Approximate values from a learned model (not first-principles results):

ML-r²SCAN+rVV10 predicts that Rb4Tl2Pd9Se12 (space group P-31c) has an effective mass of holes of 2.0 m₀.

ML-DFT-r2SCAN predicts that Cs2H6TeO6Cl2 (space group P21/c) has an effective mass of holes of 18 m₀.

ML-HSE06 with spin-orbit coupling where it matters, averaged at 300 K, over all directions gives TlPuTe₂ (space group Aea2, No. 41) a ⟨mh*⟩ (HSE06) of 0.7 m₀.

ML-DFT-r2SCAN predicts that BGGS (BaGa₂GeS₆) (space group P3, No. 143) has an effective mass of holes of 1.9 m₀.

ML-r²SCAN+rVV10 predicts that RbNaCaCl₄ (space group I23, No. 197) has an effective mass of holes of 6 m₀.

ML-r²SCAN+rVV10 predicts that C4H11Br2N (space group Pnma) has an effective mass of holes of 5 m₀.

ML-r²SCAN+rVV10 predicts that barium hexachloroplatinate(IV) (BaPtCl₆) (space group C2/c, No. 15) has an effective mass of holes of 4 m₀.

ML-DFT-r2SCAN gives Tl₂SbAsO₆ (space group P1, No. 1) an effective mass of holes of 1.2 m₀.

ML-HSE06 with spin-orbit coupling where it matters, averaged at 300 K, over all directions predicts that Sr₂Ca₃As₂O₂ (space group I4/mmm, No. 139) has a ⟨mh*⟩ (HSE06) of 0.4 m₀.

ML-HSE06 with spin-orbit coupling where it matters, averaged at 300 K, over all directions gives ordered Cd₀.₂Mg₀.₈Se (space group I-4m2, No. 119) a ⟨mh*⟩ (HSE06) of 1.1 m₀.

ML-DFT-r2SCAN predicts that CaGa₂SnO₆ (space group R3, No. 146) has an effective mass of holes of 6 m₀.

ML-r²SCAN+U gives ZnCrPoO₆ (space group C2/m, No. 12) an effective mass of holes of 2.4 m₀.

ML-DFT-r2SCAN predicts that tin(II) tungstate (SnWO₄) (space group P2/c, No. 13) has an effective mass of holes of 1.5 m₀.

ML-DFT-r2SCAN gives SrCa₃U₃O₁₄ (space group P2, No. 3) an effective mass of holes of 6 m₀.

ML-r²SCAN+rVV10 gives C₁₆H₁₄BrNO₂ (space group P2₁, No. 4) an effective mass of holes of 9 m₀.

ML-DFT-r2SCAN gives GaAm₃O₆ (space group Cmc2₁, No. 36) an effective mass of holes of 7 m₀.

ML-r²SCAN+rVV10 gives W₂MoSe₆ (space group P-6m2, No. 187) an effective mass of holes of 1.0 m₀.

ML-DFT-r2SCAN gives LaNaSnSe3 (space group P21/m) an effective mass of holes of 1.0 m₀.

ML-r²SCAN+rVV10 gives magnesium tin nitride (MgSnN₂) (space group P6₃/mcm, No. 193) an effective mass of holes of 1.2 m₀.

ML-r²SCAN+rVV10 gives RuPoBr₆ (space group R-3, No. 148) an effective mass of holes of 5 m₀.

ML-r²SCAN+rVV10 gives Ra₂AcSbO₆ (space group R-3, No. 148) an effective mass of holes of 2.9 m₀.

ML-r²SCAN+rVV10 predicts that Sr2ZnSbP (space group P21/m) has an effective mass of holes of 0.23 m₀.

ML-r²SCAN+rVV10 predicts that Cs5SiAs3 (space group Pnma) has an effective mass of holes of 2.9 m₀.

ML-DFT-r2SCAN gives KPb2Nb3O10 (space group P4/mmm) an effective mass of holes of 1.3 m₀.